We used a machine-learned model to estimate what the named method would give for every value below; these are not calculations or measurements. Some random noise has been added.

The total binding energy that ML-HSE06 assigns to a monovacancy with two As substituted in its first shell in germanium (remark: all defects neutral) is 3.2 eV.
Method: ML-HSE06; property: pairing energy (isolated neutral defects minus neutral pair, positive if bound); structure: the Re_Si substitutional defect and one Cl atom in an interstitial position on neighbouring sites in silicon; value: about 1.79 eV.
For reference, the ML-HSE06 defect-defect binding energy for a single Mn interstitial and the Sr_Si substitutional defect side by side in SiGe (remark: all defects neutral) is about 2.3 eV.
Checked the ML-HSE06 defect-pair binding energy for an interstitial Ti atom and a substitutional Cd atom on neighbouring sites in silicon (remark: all defects neutral) and got about 2.17 eV.
We consider a single Ru interstitial trapped by a dopant-vacancy complex of composition Mg4V in silicon (remark: all defects neutral), for which the ML-HSE06 stepwise interstitial binding energy is 3.10 eV.
